Approximate values from a learned model for possibly hypothetical materials (not simulated directly):

Crystal; Space group; Method; Result
Pt4Ru3S9Si16Y8; Immm; ML-r2SCAN meta-GGA; v_m 3.79 km/s
Sr3MgZn8InAu2; R-3m; ML-r2SCAN meta-GGA; root-mean-square Fermi velocity 5.45 ×10⁵ m/s